ML estimates for possibly hypothetical materials (not calculations).

When the YF₃(010) (Pnma)/BaZrN₂(001) (P4/nmm) interface is calculated with ML-r²SCAN+rVV10 (remark: this method failed a lab check), the work of separation is 0.38 J/m².